Br1 Cr1 Li2 O5 P1 Tl1 [No. 19] / ML-r²SCAN+rVV10 and r²SCAN / max. energy harvesting FoM 0.45 GPa
Ba2 Ca1 P2 [No. 36] / ML-r²SCAN+rVV10 and r²SCAN / max. energy harvesting FoM 0.88 GPa
B5 P1 S1 [No. 186] / ML-r2SCAN / max. energy harvesting FoM 0.39 GPa
Mg1 N1 O1 Sc1 [No. 29] / ML-r2SCAN / max. energy harvesting FoM 20.45 GPa